Estimated by a model fitted to DFT

According to ML-predicted r2SCAN+rVV10, Pm-3m LaB6(111) on I4/mmm Ba2PbO4(001) (remark: this method failed a lab check: work of separation) has a work of separation of 1.2 J/m².
According to ML-predicted r2SCAN+rVV10, Ni(001) on N-ended MoN(11−20) (δ-MoN structure) (remark: this method has passed no lab check, and failed one on pairs that react) has a work of separation of 2.66 J/m².